Estimates from a network trained on simulations for real and hypothetical materials

ML-HSEsol run on AsGe3Na3P2 (No. 216) finished: high-frequency dielectric constant = 9.4
ML-r2SCAN+U and HSE06 run on CoCr2O8Rb (No. 82) finished: high-frequency dielectric constant = 3.64